Machine-learning estimates, not calculations

We ran ML-estimated HSE06 on Co_int with charge +2 in ZnS (zinc-blende) and found that its migration barrier is 0.52 eV.

We ran estimated HSE06 on Se substituting for O and Zn substituting for Zr on neighbouring sites in monoclinic ZrO2 (remark: shallow levels aren't counted) and found that its transition level below conduction band (+5/+4) is 5.01 eV.

When Bi on Si's site next to interstitial Cu in silicon is calculated with surrogate HSE06 (remark: shallow levels aren't counted), the E(+2/+1) − E_VBM is 0.62 eV.

When a missing carbon atom paired with interstitial nickel in diamond is calculated with ML-estimated HSE06, the binding energy (positive if they attract) (between neutral defects) is 6.53 eV.

When Fe on Al's site next to O on N's site in wurtzite AlN (P63mc) is calculated with ML-predicted HSE06, the complex binding energy with E_F at the conduction band's bottom is 0.65 eV.

When interstitial Ta diffusion in WSe2 (P63/mmc) (bulk 2H, charge 0) is calculated with ML-estimated r2SCAN, the kinetic barrier to long-range diffusion is 1.64 eV.

We ran ML-HSE06 on Ga on W's site next to Ti on W's site in bulk 2H-WS2 and found that its binding energy (positive if they attract) (Fermi level at the conduction band's bottom) is -1.97 eV.

We ran ML-predicted r2SCAN on diffusing B interstitials carrying total charge +1 in ZnO (P63mc) (wurtzite) and found that its migration barrier is 1.11 eV.

When the Ca_Si-Sn_Si complex in α-quartz SiO2 is calculated with estimated HSE06 (remark: shallow levels aren't counted), the 0/-1 transition level relative to the CBM (downward) is 4.94 eV.

When Ba on Si's site next to a vacancy of Si in zircon, ZrSiO4 is calculated with ML-HSE06, the binding energy for all-neutral constituents is 3.07 eV.

We ran ML-HSE06 on a nearest-neighbor pair of a missing O atom and Zn at an Al site in θ-Al2O3 and found that its binding energy (positive if they attract) (Zn_Al(-1) + v_O(+2) → Zn_Al–v_O(+1)) is 1.78 eV.

We ran ML-predicted HSE06 on a complex of a S atom occupying an O site and a Sn atom occupying an In site in bixbyite In2O3 (remark: shallow levels aren't counted) and found that its +7/+5 charge-state transition energy above the VBM is 0.49 eV.